None of the values below was calculated or measured; each is a machine-learned estimate of what the named method would yield. Some random noise has been added.

With estimated r2SCAN+rVV10, the relaxed work of adhesion for LiTaO3(10-10) (lithium niobate structure) covered first with 8.5e14 F atoms per square centimetre and then with Au(001) (remark: this method failed a lab check: a work of adhesion's change between two substrates) is 1.48 J/m².
Based on estimated HSE06, the binding energy (cost of moving the two defects far apart, all species neutral) for a defect pair in silicon with Mg substituting for Si next to a single Be atom replacing Si is estimated at about 1.6 eV.
The estimated r2SCAN+rVV10 result for the impurity-modified work of separation of the NiAl(110)/ZrC(001) (rock salt structure) interface after the addition of O at an areal density of 7.5 nm^-2 (remark: this method has passed no lab check, and failed one on pairs that react) is 0.9 J/m².
The defect-defect binding energy obtained with estimated HSE06 for an empty Te lattice site paired with one B atom in place of a host Cd atom at nearest-neighbour distance in zinc-blende CdTe (remark: all defects neutral) is 0.1 eV.
Estimated attachment energy (one extra neutral interstitial joining a neutral cluster, positive if bound) for a complex of one vacancy and four Be on adjoining lattice sites in germanium with an interstitial Nb atom attached (estimated HSE06): about 2.2 eV.
Applied to a complex of the Ta_Sn substitutional defect and Bi on the Sn sublattice at nearest-neighbour separation in SnO (P4/nmm), estimated HSE06 gives the pair dissociation energy (energy needed to split the neutral pair into isolated neutral defects) as about 0.7 eV.
The separation energy per unit area (after relaxation, impurity kept on the side that minimizes the energy) obtained with estimated r2SCAN for a layer of Os(0001) on a substrate of delafossite-type PdCoO2(01-12) with an amount of Mn equivalent to 1/3 ML sandwiched between them (remark: not checked against measurements) is about 1.7 J/m2.
The estimated HSE06 pair stabilization energy (energy saved by combining two neutral defects into a neutral complex) for the nearest-neighbour pair of the N-on-O substitution and the P_O substitutional defect in HfO2 (P21/c) is 1.5 eV.
The entry for Rh(111) in contact with β-YF3-type YF3(010) across an interface containing 2.7 atoms of O per square nanometre (remark: this method failed a lab check: a work of adhesion's change between two substrates) records the estimated r2SCAN+rVV10 relaxed adhesion energy (work per area to split the interface, minimized over which surface keeps the impurity) as 0.5 J/m2.
The incremental binding energy (separate cluster and interstitial minus the combined complex, all neutral) obtained with estimated HSE06 for germanium containing interstitial Cr attached to the Be2V complex is 1.6 eV.
Note on a single Zn interstitial as a nearest neighbour of the In-on-W substitution in bulk 2H-WSe2: pair dissociation energy (energy needed to split the neutral pair into isolated neutral defects) with estimated HSE06 is 1.7 eV.
Within estimated r2SCAN, the relaxed separation energy per unit area for the Pd(111)/In2O3(11-20) (corundum structure) interface after the addition of 5.4e14 atoms/cm² of Mg (remark: not checked against measurements) comes to about 1.78 J/m2.
The value we adopt for the estimated r2SCAN+rVV10 relaxed interfacial work of separation of an interface holding 12.0 atoms/nm² of O between Nb(110) and Ta2C(0001) (anti-CdI2 structure) (remark: this method has passed no lab check, and failed one on pairs that react) is 2.44 J/m2.
